{"formula": "monoclinic Ge2Si(110) slab", "sg": "C2/m", "xc": "ML-r2SCAN", "specific surface energy [J/m²]": 1.25}
{"formula": "triclinic Zr6TcBr11 (zirconium technetium bromide)", "sg": "P-1", "case": "(10-1)-oriented surface", "xc": "ML-r2SCAN+rVV10", "specific surface energy [J/m²]": 0.19}
{"formula": "tetragonal Hg2SnS4 (mercury tin sulfide)", "sg": "I-42m", "case": "(301)-oriented surface", "xc": "ML-r2SCAN", "specific surface energy [J/m²]": 0.27}
{"formula": "triclinic LuWO4 (lutetium tungsten oxide)", "sg": "P-1", "case": "(-111)-oriented surface", "xc": "ML-r2SCAN", "specific surface energy [J/m²]": 1.03}